ML-r2SCAN with HSE06's shift predicts that non-crystalline (Ta2O5)0.242(WO3)0.311(ZrO2)0.298(HfO2)0.149 (remark: a learned potential made the glass; this method failed a lab check) has a predicted Tauc gap energy ET of 4.3 eV.
ML-r2SCAN+rVV10 with HSE06 band edges gives WC(10-10) on a cubic CdS(110) substrate (remark: this method failed a lab check) a ΦBn of 0.0 eV.
ML-r2SCAN+rVV10 gives non-crystalline (SiO2)0.46(CaO)0.32(BaO)0.22 (remark: a learned potential made the glass) a formation energy of -3.2 eV per atom.
ML-r2SCAN+U gives monoclinic InV4AlO12 in #14 a predicted energy gap of 1.4 eV.
ML-DFT-r2SCAN gives rhombohedral Al4AuScGe2(10-14) surface in #166 a surface formation energy of 1.0 J/m^2.
ML-r2SCAN+D3 gives non-crystalline Ga3Ge29Si11Te57 (remark: a learned potential made the glass) a predicted electronic gap not counting tail states of 1.0 eV.
ML-r2SCAN+rVV10 gives IrTe2/SnS monolayer an energy per unit area to separate the interface into unrelaxed slabs of 0.4 J/m^2.
ML-HSEsol predicts that rhombohedral Ru2PtS5 in #166 has a predicted energy gap of 0.0 eV.
ML-r2SCAN+U predicts that GdRhTiO5 in Pbam has a B0 of 183 GPa.
ML-DFT-r2SCAN gives cubic MnAu2Sc6O in #225 a plasma frequency of 2.1 eV.
ML-r2SCAN+rVV10 with HSE06 band edges predicts that I4/mmm WSi2(001) on Pnma Ca2Si(100) (remark: this method failed a lab check) has a ΦBn of 0.5 eV.
ML-r2SCAN+rVV10 with HSE06 band edges predicts that interstitial S in InAl31Ge16S16 in P2 (remark: further charges may be stable) has a (+/0) donor level above the valence band of 0.5 eV.
ML-r2SCAN+rVV10 predicts that non-crystalline (Al2O3)0.29(HfO2)0.4(MgO)0.219(TiO2)0.09 (remark: a learned potential made the glass) has a Young's modulus of 144 GPa.
ML-r2SCAN+rVV10 predicts that non-crystalline Si29Te71 (remark: a learned potential made the glass) has a formation energy of 0.0 eV per atom.
ML-r2SCAN+rVV10 gives I41/amd Sn(110) on F-43m NbFeSb(110) (remark: this method failed a lab check) a work of separation of 2.3 J/m^2.
ML-DFT-r2SCAN predicts that monoclinic Zr3Sr2Se8 in #12 has an optical dielectric constant of 7.1.
ML-r2SCAN+rVV10 with HSE06 band edges predicts that Ta(110) on a hexagonal CuAlO2(10-10) substrate, fit 2 (remark: this method failed a lab check) has a ΦBn of 1.5 eV.
ML-r2SCAN+rVV10 predicts that GaP(110) covered by RuIn3(101) (remark: this method failed a lab check) has a work of separation of 1.4 J/m^2.
ML-DFT-r2SCAN predicts that tetragonal AlGeSbO6 in #102 (remark: without LO-TO splitting) has an ω_max(Γ) of 833 cm-1.
ML-DFT-r2SCAN predicts that YSn3/InGaP2(110) has an interface energy of 0.1 J/m^2.
ML-DFT-r2SCAN predicts that the Nb–Ba exchange defect in hexagonal Nb2Ba4O9 in #176 (charge: 0) has an energy cost of swapping two nearby atoms of 4.5 eV.
ML-r2SCAN+rVV10 gives monoclinic NpY2K2S6 in #12 an effective mass of electrons of 7 m₀.
ML-DFT-r2SCAN predicts that hexagonal FeNbB in #189 has an intrinsic resistivity at 300 K of 57 uOhm cm.
ML-r2SCAN+rVV10 with HSE06 band edges gives cubic C(111) on top of CdCl2(0001) a valence-band edge of C above that of CdCl2 of 1.6 eV.